crystal & space group & functional & effective mass of electrons [mₑ] \\
\hline
rhombohedral potassium bismuth beryllium fluoride KBiBe$_{2}$F$_{8}$ & R32, no. 155 & ML-r²SCAN & 3.4 \\
triclinic Ba$_{6}$Hf$_{3}$Co$_{2}$Cu$_{6}$As$_{2}$S$_{17}$ & P1, no. 1 & ML-r²SCAN & 4.2 \\
orthorhombic cesium osmium hydride Cs$_{3}$OsH$_{7}$ & Fmm2, no. 42 & ML-r²SCAN & 0.88 \\
triclinic Na$_{5}$P$_{3}$O$_{10}$·6H$_{2}$O & P-1, no. 2 & ML-r2SCAN+rVV10 & 0.53 \\
tetragonal Sb$_{2}$POF$_{15}$ & P4$_{2}$/nmc, no. 137 & ML-r2SCAN+rVV10 & 1.55 \\
monoclinic silver lead tungsten oxide AgPb$_{2}$WO$_{6}$ & P2$_{1}$/c, no. 14 & ML-r²SCAN & 1.32 \\
orthorhombic Li$_{2}$YAsS$_{4}$ & Imma, no. 74 & ML-r²SCAN & 0.37 \\
LaAl3Te6 & P-62m & ML-r2SCAN+rVV10 & 0.56 \\
tetragonal Fr$_{2}$CdH$_{2}$I$_{2}$ & I4/mmm, no. 139 & ML-r2SCAN+rVV10 & 0.41 \\
orthorhombic lanthanum zinc manganese nitride LaZn$_{2}$MnN$_{4}$ & Pmn2$_{1}$, no. 31 & ML-r²SCAN & 1.70 \\
orthorhombic magnesium lanthanum copper sulfide MgLaCuS$_{3}$ & Cmcm, no. 63 & ML-r²SCAN & 0.78 \\
monoclinic yttrium scandium tungsten nitride YScW$_{2}$N$_{6}$ & C2/c, no. 15 & ML-r²SCAN & 1.31 \\
hexagonal thallium lanthanum oxide TlLaO$_{3}$ & P6$_{3}$cm, no. 185 & ML-r²SCAN & 0.44 \\
AgCuZnF6 & C2/c & ML-r2SCAN+U & 5.8 \\
triclinic Ba$_{5}$Ta$_{5}$AgCl$_{2}$O$_{17}$ & P-1, no. 2 & ML-r²SCAN & 0.96 \\
trigonal platinum tin sulfide PtSnS$_{4}$ & P3m1, no. 156 & ML-r2SCAN+rVV10 & 0.67 \\
monoclinic sodium nickel tantalum oxide Na$_{3}$Ni$_{2}$TaO$_{6}$ & C2/m, no. 12 & ML-r2SCAN+U & 4.4 \\
monoclinic cesium hafnium rhenium nitride CsHfReN$_{4}$ & Pm, no. 6 & ML-r2SCAN+rVV10 & 1.18 \\
rhombohedral PbSnP$_{4}$N$_{8}$ & R3m, no. 160 & ML-r2SCAN+rVV10 & 1.07 \\
rhombohedral thallium gold sulfide TlAu$_{31}$S$_{16}$ & R-3m, no. 166 & ML-r²SCAN & 0.48 \\
triclinic Cs$_{2}$Na$_{3}$CoCu$_{2}$Te$_{2}$Se$_{4}$ & P-1, no. 2 & ML-r²SCAN & 3.2 \\
rhombohedral AlTe (aluminum monotelluride) & R3m, no. 160 & ML-r2SCAN+rVV10 & 0.41 \\
monoclinic lanthanum palladium scandium oxide La$_{2}$PdScO$_{6}$ & C2/m, no. 12 & ML-r²SCAN & 2.74 \\
monoclinic strontium lanthanum uranium nitride Sr$_{3}$La$_{2}$UN$_{6}$ & C2/m, no. 12 & ML-r²SCAN & 2.21 \\